Rb2CdP2O6 in P21/c / ML-r2SCAN+rVV10 / universal anisotropy index A^U 0.89
La4AsS2 in R-3m / ML-r2SCAN+rVV10 / universal anisotropy index A^U 1.22